To the reader: each result here is what a machine-learned model estimates the named functional would give, not a calculation or measurement. Some random noise has been added.

With exchange and correlation described by ML-r2SCAN, the interface segregation energy (lowest-energy interface site minus semiconductor bulk site) for the Cl interstitial at the interface between Rh2Si and Si(110) (remark: an idealized interface) is about -3.3 eV.
The table lists the ML-r2SCAN segregation energy (final minus initial energy as the dopant leaves the semiconductor interior for the best interface site) for Se on the Ge sublattice at the interface of Ge(001) with an overlayer of amorphous PrYO3 (remark: an idealized interface; a learned potential made the glass) as about -3.7 eV.
With the ML-r2SCAN functional, the segregation energy per dopant atom for Sc at an interstitial site where SrSi meets Ge(001) (remark: an idealized interface) works out to -1.3 eV.
[ML-r2SCAN] The dopant segregation energy (best interface site relative to the semiconductor interior, negative if the interface is preferred) for the Co_i defect at an interface site in the TaGe2/Si(001) stack (remark: an idealized interface) is about -2.5 eV.
Modelling substitutional B where WGe2 meets Si(111) (remark: an idealized interface) with ML-r2SCAN, one finds that the dopant segregation energy is about -0.9 eV.
The ML-r2SCAN data give the interface segregation energy (lowest-energy interface site minus semiconductor bulk site) for interstitial Al at the Si(001) face beneath a layer of amorphous Ho2Si2O7 (remark: an idealized interface; a learned potential made the glass) as -5.63 eV.
For the PdGa5/Si(001) heterointerface hosting Ga occupying one Si site (remark: an idealized interface), we find the ML-r2SCAN bulk-to-interface transfer energy (dopant energy at the best interface site minus that in the semiconductor) to be about -0.83 eV.
In the ML-r2SCAN description of the Cr interstitial at the junction of amorphous HfTiO4 and Si(001) (remark: an idealized interface; a learned potential made the glass), the interface segregation energy is about 0.44 eV.
The ML-r2SCAN data give the interface segregation energy (lowest-energy interface site minus semiconductor bulk site) for an extra B atom between lattice sites located at the SiGe(001)/LaGe boundary (remark: an idealized interface) as -2.7 eV.
The segregation energy that ML-r2SCAN assigns to N on a host lattice site sitting between the Ti2Cu3 (relaxed from COD 1525232) film and the Si(001) surface (remark: an idealized interface) is -4.3 eV.
For one Pd atom in an interstitial position at the interface of Si(110) with an overlayer of Re (remark: an idealized interface), the ML-r2SCAN bulk-to-interface transfer energy (dopant energy at the best interface site minus that in the semiconductor) is about -1.68 eV.
The bulk-to-interface segregation energy for one Ru atom in an interstitial position in the interfacial region of Rh2Si (Co2Si type)/Si(111) (remark: an idealized interface), according to ML-r2SCAN, is -2.1 eV.
